Properties predicted by machine learning for real and hypothetical materials (not first-principles results):

1. Ag$_{2}$HfF$_{6}$ [No. 15]: ML-r²SCAN DOS effective mass m$_{d}$* of the conduction band 0.6 m0
2. RbV(HSbO$_{3}$)$_{2}$ [No. 36], evaluated at temperature T = 300 K: ML-r2SCAN+U percentage contribution of tunneling to thermal conductivity 20